Estimates, from a fitted model

For each compound: ML-estimated static dielectric constant; ML-estimated atomic volume Ω [Å³]; ML-estimated Debye temperature [K]; ML-estimated band gap [electron volts]
BaTa2O6 (barium metatantalate): 51 13.71 394 3.7
AlHg3F6: 12.7 15.38 206 3.0
InAgF4: 8.3 13.97 261 4.5
Eu2B1.8Sm0.2O5: 10.0 13.15 377 2.5
Ca2NdNbO6: 28.5 13.54 473 3.9
KCdSb: 15.0 31.9 180 0.33
LiLaO2: 25.5 13.39 406 5.3
Li2MgP2WO10: 9.0 11.33 495 4.0